| formula | symmetry | case | functional | remark | result |
|---|---|---|---|---|---|
| Ti3C2(130) slab | Immm | - | ML-r²SCAN | - | work function 3.75 eV |
| C8H12N2O4 | R3m | - | ML-r²SCAN | - | direction-averaged coefficient of linear thermal expansion (CLTE) at 300 K 20.3 ×10⁻⁶ K⁻¹ |
| TiCr2O5 | C2/c | - | ML-r2SCAN+U and HSE06 | - | ε∞ 5.54 |
| AgSb2As3O8(-121) slab | P1 | - | ML-r²SCAN | - | ionization potential (IP) 5.65 eV |
| Cu2YTe3 | C2/m | (40-1) surface | ML-r2SCAN+rVV10 | - | work function 5.14 eV |
| YFe3O4 | Pm-3n | - | ML-PBEsol | - | shear modulus 56 GPa |
| SnAl2Mn | P1 | - | ML-LDA | - | formation energy -0.10 eV/atom |
| MgSr3GeO6 | R-3c | N_O center | ML-HSE06 | further charges may be stable | ε(0/−) − Ev 2.37 eV |
| TaRu on BP(001) | - | - | ML-r²SCAN | - | areal energy density of the interface 0.94 J/m^2 |
| GeF2 | Pnma | neutral V_F center, at the F-rich extreme | ML-r²SCAN | - | formation enthalpy 4.79 eV |
| P63mc CdS(0001)A on Cmcm YBO3(100) | - | - | ML-r2SCAN+rVV10 with HSE06 band edges | - | valence band offset Ev(CdS) − Ev(YBO3) 1.80 eV |
| HgIn2S4 | I-4 | - | ML-r2SCAN, averaged at 300 K, over all directions | - | mean hole effective mass mh* 1.06 mₑ |
| junction between GaSb and In0.5Al0.5As0.75Sb0.25, coherently strained to (001)-oriented GaSb | - | - | ML-HSE06+SOC | this method failed a lab check | conduction band offset Ec(In0.5Al0.5As0.75Sb0.25) − Ec(GaSb) -0.24 eV |
| SrZrN2(10-14) (R-3m) on a CdS(100) (F-43m) substrate | - | - | ML-r2SCAN+rVV10 with HSE06 band edges | - | valence band offset Ev(SrZrN2) − Ev(CdS) 1.21 eV |
| GaNaBr4 | Pnna | - | ML-HSE06 | - | ε∞ 3.03 |
| TiThB(10-11) slab | P-6m2 | - | ML-PBEsol | - | surface energy per unit area 1.63 J/m^2 |